Machine-learning estimates, not calculations

Compound	Functional	Remark	Interfacial work of separation [J m⁻²]
PbTe(111) covered by AgCd2GaS4(010)	ML-predicted r2SCAN+rVV10	-	0.35
P-3m1 Ni2In3(0001) on Fd-3m Bi2Ru2O7(100)	ML-predicted r2SCAN+rVV10	-	1.78
TiAl(101) deposited on α-silicon nitride-structured Si3N4(10−10)	ML-predicted r2SCAN+rVV10	this method failed its lab check	2.98
Y(0001) deposited on Nb2O5(100)	ML-predicted r2SCAN+rVV10	this method failed a lab check: a work of adhesion's change between two substrates	3.79
BeSe(110) covered by CdTe(110)	ML-predicted r2SCAN+rVV10	-	0.16
RbBr(100) covered by Pb(111)	ML-predicted r2SCAN+rVV10	this method failed a lab check: work of separation	0.24
YSe(100) covered by AlB2-type YSi2(10-10)	ML-predicted r2SCAN+rVV10	-	1.56
Ba3MgNb2O9(0001) covered by SrBiO3(011)	ML-predicted r2SCAN+rVV10	-	2
Co2MnGa(100) covered by PtSb(10-10)	ML-predicted r2SCAN+rVV10	-	2.6
Al(111) deposited on Ta-terminated Ta2B(001)	ML-predicted r2SCAN+rVV10	this method has passed no lab check, and failed one on pairs that react	3.6
P63/mmc Tb(10-11) on Fm-3m NbN(100)	ML-predicted r2SCAN+rVV10	-	2.72
Al(001) on N-ended TaN(10−12) (tungsten carbide structure)	ML-predicted r2SCAN+rVV10	this method has passed no lab check, and failed one on pairs that react	2.56